glassy N<sub>46</sub>B<sub>36</sub>C<sub>10</sub>H<sub>8</sub> (2.497 g/cc) / ML-DFT-r2SCAN (remark: a learned potential made the glass) / total dielectric constant (electronic + ionic) 6.9
glassy (TiO<sub>2</sub>)<sub>0.407</sub>(Y<sub>2</sub>O<sub>3</sub>)<sub>0.163</sub>(ZrO<sub>2</sub>)<sub>0.244</sub>(SiO<sub>2</sub>)<sub>0.186</sub> / ML-r2SCAN+rVV10 (remark: a learned potential made the glass) / Young's modulus (Y) 115 GPa